Machine-learning estimates (not first-principles results):

We ran ML-r2SCAN meta-GGA on Cl in W at 700 K and found that its free energy of segregation to grain boundaries is -2.8 eV. We ran ML-r²SCAN+rVV10 on the (001) facet of monoclinic BiCs3S3 (C2/c, monoclinic) and found that its ionization energy is 3.8 eV. We ran ML-HSE06 hybrid DFT on the (20-1) facet of monoclinic V2Ca2O7 (C2/m, monoclinic) (from the bulk band edges) and found that its ionization energy is 8.7 eV. We ran ML-HSE06 hybrid DFT on the (101) facet of tetragonal In2Sr3O6 (I4/mmm, tetragonal) (from the bulk band edges) and found that its ionization energy is 5.0 eV. We ran ML-r2SCAN meta-GGA on the (10-16) surface of Y2ZrBi2Se (P63/mmc) and found that its surface energy is 0.9 J/m2. When monoclinic CrYLaO6 (C2, monoclinic) is calculated with ML-r2SCAN meta-GGA, the mean electron effective mass is 11 m_e. When glassy tin hafnium oxide (Sn0.81Hf0.19O2) is calculated with ML-r²SCAN+rVV10 (remark: a learned potential made the glass), the formation energy is -2.1 eV/atom. When Na8ZnHg3S8 (P3) is calculated with ML-r2SCAN meta-GGA, the estimated band gap is 1.9 eV. When substitutional bromine on the selenium site (Br_Se) in orthorhombic AuAsSe (Pca2_1, orthorhombic) (under the most favorable growth conditions for the defect) is calculated with ML-r²SCAN+rVV10 with HSE06 band edges (remark: further charges may be stable), the formation energy with Fermi level in mid gap is 1.5 eV. We ran an ML model of a dielectric-dependent hybrid+SOC on the β-(In0.125Ga0.875)2O3/β-AlGaO3 heterojunction, pseudomorphic on β-Al0.5In0.25Ga1.25O3(001) (remark: this method failed a lab check) and found that its electron barrier from the first layer into the second is 1.0 eV. We ran an ML model of the study of adsorption in HSE06 (starting from r²SCAN's structures) on the (010) surface of Ca3In10Cu6Bi12P3 (Imm2) and found that its adsorption energy of CO by HSE06 is -0.5 eV. We ran ML-r2SCAN meta-GGA on MgTiPd4Zn2 (P2/m) and found that its plasma frequency is 4.1 eV.